compound & symmetry & case & theory & result \\
\hline
monolayer germanium selenide on a cadmium(10-10) electrode & - & - & ML-r2SCAN+rVV10 & ideal work of separation (unrelaxed) 0.5 J m⁻² \\
Ta5NbC3 & P31m & (0001) face & ML-r2SCAN+D4 & work function 4.8 eV \\
face-centered cubic Rh & - & dilute In solute & ML-DFT-r2SCAN & heat of solution ΔH_sol from the pure element -0.4 eV \\
monolayer WSi2N4 on a nickel ditelluride electrode & - & - & ML-r2SCAN+rVV10 & ideal work of separation (unrelaxed) 0.3 J m⁻² \\